Output of a DFT surrogate (not first-principles results)

We ran ML-DFT-r2SCAN on ZnNi$_4$S$_5$ (I$\bar{4}$m2, no. 119) and found that its bulk elastic modulus is 95 GPa.

When the palladium (110)/single-layer lead iodide junction is calculated with ML-r2SCAN+rVV10, the energy per unit area to separate the interface into unrelaxed slabs is 1.54 J/m².

When amorphous Si57Zn43 oxide is calculated with ML-r2SCAN+rVV10 (remark: a learned potential made the glass), the formation energy E$_f$ is -2.48 eV/atom.

We ran ML-r2SCAN+rVV10 on Cd$_{30}$SnSe$_{22}$S$_{10}$ (Cm, no. 8) and found that its estimated E$_{gap}$ is 0.91 eV.

We ran ML-r2SCAN+rVV10 with HSE06 band edges on the purple plague (111)/single-layer gallium telluride junction (remark: this method failed a lab check) and found that its Φ$_{Bn}$ is 0.56 eV.

When the junction between β-Al$_{0.5}$In$_{0.25}$Ga$_{1.25}$O$_3$ and β-AlGaO$_3$ on β-Al$_{0.25}$In$_{0.25}$Ga$_{1.5}$O$_3$(010) is calculated with an ML model of a dielectric-dependent hybrid + spin-orbit coupling (remark: this method failed a lab check), the valence band offset of β-Al$_{0.5}$In$_{0.25}$Ga$_{1.25}$O$_3$ with respect to β-AlGaO$_3$ is 0.09 eV.

We ran ML-DFT-r2SCAN on BaNa3SrTaO6 (P1) and found that its static k value is 15.2.

When magnesium (0001)/Al-terminated Ti$_2$AlC (0001) is calculated with ML-r2SCAN+rVV10 (remark: this method failed a lab check), the reversible work per unit area to separate the interface into two free surfaces is 1.66 J/m².